Properties predicted by machine learning for possibly hypothetical materials (not first-principles results):

ML-HSE06 with spin–orbit coupling run on GaAs/Al₀.₉₃₇₅In₀.₀₆₂₅P heterostructure (substrate: GaAs(001)) (remark: this method failed a lab check) finished: VBO (GaAs − In₀.₀₆₂₅Al₀.₉₃₇₅P) = 0.9 eV
ML-r²SCAN+rVV10 run on CsAgTe (space group C2/m), (110) surface finished: ionization energy = 3.7 eV
ML-DFT (r2SCAN) run on YNbPt (space group Pnma) finished: shear modulus of elasticity = 46 GPa
ML-DFT (r2SCAN) run on Zn₃₀.₆Ca₈.₅Al₄.₂Si₃.₈O₅₂.₉ glass (remark: a learned potential made the glass) finished: ε(0) = 11
ML-r²SCAN+rVV10 run on Ba₅Tl₂H₂ (space group Cmce), (110) surface plane finished: WF = 2.5 eV
ML-DFT (r2SCAN) run on Ba2MgNiIn6 (space group R-3m) finished: free-carrier plasma frequency = 3.0 eV
an ML model of a dielectric-dependent hybrid with spin–orbit coupling run on SrTiO₃/PbSn₀.₅Hf₀.₅O₃ heterostructure (substrate: BaHf₀.₅Sn₀.₅O₃(001)) (remark: this method failed a lab check) finished: CBO (PbHf₀.₅Sn₀.₅O₃ − SrTiO₃) = 0.6 eV
ML-DFT (r2SCAN) run on La₃Hf₃Cu₆As₅O₂₁ (space group P2₁) finished: hole effective mass m_p* = 8 m0
ML-r²SCAN+U run on Na₂MoF₆ (space group P4₂/mnm) finished: average electron effective mass = 32 m0
ML-r²SCAN+rVV10 run on BiSbS (space group P4/nmm) finished: E_form = -0.2 eV per atom
ML-r²SCAN+U run on Fe₂OF₂ (space group C2/c) (remark: without LO-TO splitting) finished: ω_max(Γ) = 566 cm⁻¹
ML-DFT (r2SCAN) run on Ca₄Pt₃TiO₁₂ (space group R3̄) finished: optical permittivity ε_opt = 5.5